K2Th3Mg3Ag4Cl24 [P-1] by ML-r2SCAN+rVV10 -> formation energy -2.03 eV/atom